These calculated values have been blurred a little, so none is exact.

Here the change in electron barrier height (ΔΦ_B,n) for the phosphorus dopant occupying germanium site 4, surrounded by 2 Ti, 3 Ge and 1 Si, in the film of an a-Ti₀.₃₃(Si,Ge)0.67-on-Si₀.₅Ge₀.₅ contact (sample 4) is given by approximate HSE06 + SOC as about -0.1 eV.
According to approximate HSE06 + SOC, the change in electron barrier height (ΔΦ_B,n) for Sb for Ge in the film (site 6, with 5 Ti and 2 Si as neighbours) at a contact of amorphous Ti0.50(Si,Ge)0.50 on Si0.5Ge0.5, sample 6 equals about -0.1 eV.
System: the P impurity occupying Si site 1 in layer 3 of an amorphous Ti₀.₅₀(Si,Ge)0.50 contact to Si₀.₅Ge₀.₅ (1 Ge and 3 Si neighbors, wide sample 10); functional: approximate r2SCAN (Ansatz, on VASP's structure); change in electron barrier height (ΔΦ_B,n): about -0.4 eV.
The approximate HSE06 + SOC functional places the change in electron barrier height (ΔΦ_B,n) for the In dopant occupying Si site 1 in layer 3 of an amorphous Ti₀.₅₀(Si,Ge)0.50 contact to Si₀.₅Ge₀.₅ (2 Ge and 2 Si nearest neighbors, sample 9) at 0.48 eV.
The approximate r2SCAN (VASP, unrelaxed) change in electron barrier height (ΔΦ_B,n) for S substituted for Ge in an amorphous Ti₀.₅₀(Si,Ge)0.50 contact layer on Si₀.₅Ge₀.₅ (wide sample 3, site 1, 5 Ti and 1 Ge neighbors) is about -0.01 eV.
If approximate HSE06 + SOC is used for Sb_Si at film site 3 (coordinated by 7 Ti and 2 Si) of the a-Ti₀.₅₀(Si,Ge)0.50/Si₀.₅Ge₀.₅ contact (sample 2), the resulting change in electron barrier height (ΔΦ_B,n) is 0.0 eV.
Our approximate r2SCAN (VASP, relaxed) estimate of the change in electron barrier height (ΔΦ_B,n) for P for Ge in plane 3 (site 1, with 4 Ge as neighbours) at a contact of amorphous Ni0.50Ge0.50 on Ge, sample 3 is -0.44 eV.
With approximate r2SCAN (VASP, relaxed), the change in electron barrier height (ΔΦ_B,n) for the In-doped a-Ti₀.₃₃Si₀.₆₇/Si contact (sample 2, dopant on Si site 4 in plane 3, with 4 Si neighbors) is about 0.45 eV.
When interstitial Se in the amorphous film of an a-Ti₀.₅₀Si₀.₅₀/Si contact (site 3, 1 Ti and 6 Si neighbors, wide sample 2) is treated with approximate r2SCAN (VASP, relaxed), the change in electron barrier height (ΔΦ_B,n) is about 0.0 eV.
Density functional theory with approximate r2SCAN (VASP, relaxed, k points: 6) puts the change in electron barrier height (ΔΦ_B,n) for substitutional Ga on Ge site 3 of plane 5, with 1 Ge and 3 Si nearest neighbors, in sample 13 of an amorphous Ti₀.₅₀(Si,Ge)0.50 contact to Si₀.₅Ge₀.₅ at about 0.6 eV.
Note that the approximate r2SCAN (Ansatz, on VASP's structure, k points: 4) change in electron barrier height (ΔΦ_B,n) for P substituting for Si on the film side of the interface between Si and amorphous Ti₀.₅₀Si₀.₅₀ (sample 8, site 2, coordinated by 2 Ti and 4 Si) is about -0.04 eV.
